Estimates, from a fitted model

For each compound: ML-estimated electron effective mass m_e* [m_e]; ML-estimated formation enthalpy [eV/atom]; ML-estimated band gap [eV]; ML-estimated bulk modulus [GPa]; ML-estimated mean atomic volume [Å³ per atom]
SmP2O4 2.28 -2.84 5.05 67 14.25
Al5AgSe8 0.261 -0.98 2.81 43.2 24.4
Tl3SbO3 [R3m] 0.52 -0.96 2.13 24.8 21.1
GeO0.91Te0.09 0.55 -1.25 2.05 41.9 17.29
ErTeBr 0.68 -1.77 2.14 25.1 33.5
LiSr3F7 0.56 -4.01 10.64 67 14.43
PbO0.01S0.99 0.094 -0.51 0.41 54 26.1
Cd1.45In1.078Lu0.022Sn0.45O4 [Fd-3m] 0.206 -1.70 2.85 157 13.03
BaGe2S2.97O0.03 0.71 -1.05 2.21 33.9 25.5
Cs2In2Ag3I11 0.62 -0.79 2.17 11.8 41.2
BaNiSe2O6 5.6 -1.61 3.73 49.1 15.03
Br3N 2.16 0.20 2.75 8.0 29.6
Li7Si2BP2O14 0.63 -2.77 7.95 75 9.88
Sn2H6S 0.65 0.04 4.15 8.6 16.48
HgCs4P2 0.364 -0.51 1.36 16.3 42.3
ReNaTe4 0.74 -0.25 0.42 25.3 30.0
Be2NiIr2Se6 1.14 -0.53 0.59 92 17.76
Sn0.8Si0.2Te 0.181 -0.28 0.46 31.8 31.0
ErI0.7Br2.3 1.28 -2.02 4.24 16.7 35.9
In2HgO4 [Fd-3m] 0.174 -1.51 2.29 152 13.72
In2TmRbS5 0.448 -1.37 2.46 38.1 25.7
BeN2 [I4122] 0.94 -0.37 3.72 90 8.65
Zn3.68Hg0.32O4 0.219 -1.68 2.64 137 12.35
MnBr2O6 2.44 -0.43 2.60 21.5 15.12
Ge0.08Pb0.92S 0.122 -0.49 0.68 46.5 26.0
LaHSe 0.428 -1.69 2.16 73 20.1
La0.75Lu0.25N 0.314 -1.68 1.30 133 17.17
Li3As0.9N0.1 0.330 -0.72 1.75 32.1 15.40
SiZn2 0.288 -0.06 0.90 77 17.36
BaGaInO4 [R-3m] 0.341 -2.41 3.34 108 14.87
In2Te0.11Se2.89 0.163 -0.61 1.64 31.1 28.7
ErS3 0.67 -1.54 2.13 56 20.7